formula  space group  theory  remark  predicted bandgap energy [eV]
KPSe2S  No. 71  ML-HSE06  -  1.89
C6H18Cl2N18O4Zn  P3  ML-HSE06  -  5.83
C16H10N4O5  No. 15  ML-DD-r2SCANH with spin-orbit coupling  -  3.83
Ca5SrZn2Si4O16  No. 13  ML-PBE0  -  6.56
C10H9Cl2N3Sr  P-1  ML-HSE06  -  3.98
NH4AlBP2O8(OH)  No. 14  ML-DD-r2SCANH with spin-orbit coupling  -  10.19
ThCd3P2Se2  No. 160  ML-HSE06  -  1.88
LiAu3S3  R-3  ML-HSE06  -  0.51
Ge3Te4  No. 65  ML-HSE06  -  0.00
TaNbAlNi  No. 198  ML-HSE06  -  0.00
beta-Rb2C2O4  -  ML-HSE06  -  4.78
Cs6ZnAs2Te  No. 166  ML-HSE06  -  1.54
Cs2RbYH6  No. 4  ML-HSE06  -  3.76
Y3Se2  No. 164  ML-HSE06  -  0.00
Gd3Al4GeO11N  No. 22  ML-HSE06  -  4.07
Tb2ZrO5  No. 174  ML-DD-RSH-CAM with spin-orbit coupling  4f levels left out  5.54
LiMgF3  No. 58  ML-HSE06  -  10.07
Sc3Cr3In3Te7Se2  No. 194  ML-HSE06  -  0.10
BaMgBe2F8  No. 12  ML-HSE06  -  9.60
AgHP2O6  No. 15  ML-HSE06  -  4.53
K3Mg2NbO6  Fddd  ML-HSE06  -  5.10
SrTcH9  No. 194  ML-HSE06  -  4.44
Be7Zn2Cu3O12  P4/n  ML-HSE06  -  3.43
K2PdH6  No. 186  ML-HSE06  -  4.79
Y2Ag3CeSe6  C2/m  ML-HSE06  -  2.43
Li7O3F  No. 164  ML-HSE06  -  6.51
BaSrCuO3  Imm2  ML-HSE06  -  2.82
Ba3AlSb3  No. 64  ML-HSE06  -  0.95
Pt3AlSnP5  Cc  ML-HSE06  -  0.29
SrLa2As3  No. 164  ML-HSE06  -  0.00
Ba6HgP2C  No. 14  ML-HSE06  -  0.08
OsThCl8  Pnma  ML-HSE06  -  1.97